According to ML-r2SCAN+U, ZrO in No. 189 (remark: without LO-TO splitting) has a highest-frequency Γ mode without LO–TO splitting of 553 cm-1.
According to ML-DFT (r2SCAN), LaY2ScS4 in No. 129 (remark: without LO-TO splitting) has a highest-frequency Γ mode without LO–TO splitting of 324 cm-1.
At the ML-DFT (r2SCAN) level, Zn2NiAl3S8 in R-3m (remark: without LO-TO splitting) shows a highest-frequency Γ mode without LO–TO splitting of 426 cm-1.
At the ML-r2SCAN+U level, Ag2RhCoF7 in No. 164 (remark: without LO-TO splitting) shows a highest-frequency Γ mode without LO–TO splitting of 547 cm-1.